{"compound": "Pm-3m RuAl(100) on Fm-3m YN(100)", "method": "ML-r2SCAN+rVV10", "remark": "this method failed a lab check", "work of separation (WoS) [J/m²]": 3.1}